{"formula": "Co", "sg": "Fm3̄m", "case": "dilute Ba dopant", "xc": "ML-r2SCAN", "solution enthalpy referenced to the pure solute element [eV]": 5.8}
{"formula": "amorphous Y61Si39 oxynitride with 40% N", "xc": "ML-r2SCAN", "remark": "a learned potential made the glass", "DC dielectric constant": 16}
{"formula": "AlGaSb₂(001)–ScPd interface", "xc": "ML-r2SCAN with HSE06 band edges", "remark": "this method failed a lab check", "n-type Schottky barrier height [eV]": 0.3}
{"formula": "ScZn13", "sg": "Fm-3c", "xc": "ML-r2SCAN", "plasma energy ħω_p [eV]": 3.7}